Crystal, Method, Remark, Result
non-crystalline GaGeSbTeSe (atomic ratio Ga:Ge:Sb:Te:Se = 16:20:19:39:6), ML-HSE, a learned potential made the glass, estimated gap without tail states 1.4 eV
"non-crystalline Si–Ta–Mg–O–N (29.8 at.% Si, 4.5 at.% Ta, 3.4 at.% Mg, 38 at.% O and 24.3 at.% N)", ML-HSE, a learned potential made the glass, estimated gap with tail states 3.5 eV